Properties predicted by machine learning (not simulated directly)

| Crystal | Space group | Case | Functional | Result |
|---|---|---|---|---|
| SmErO3 | Pnma | - | ML-r²SCAN | electronic permittivity by r2SCAN 4.22 |
| Ca4Si3GeP8 (001) | P-4m2 | from the bulk band edges | ML-HSE06 | ionization energy 5.08 eV |